Within ML-r2SCAN, AlCr2S4 in C2/m, no. 12 (temperature: 300 K) is found to have a frequency below which heat is carried (90%) of 184 cm-1.
Co2Li11O11Ti2 in Pmm2, no. 25 was studied in ML-HSE06, where its estimated least direct gap equals 2.33 eV.